ML-r2SCAN+rVV10 with HSE06 band edges predicts that Pm-3n V3Sn(111) on Pnma GdAlO3(110) (remark: this method failed a lab check; 4f levels left out) has an electron barrier of 2.49 eV.